ML-r2SCAN with hybrid band edges gives amorphous P2O5 on Ga2AsSb (remark: a learned potential made the glass; this method failed a lab check) an electron barrier of 4.14 eV.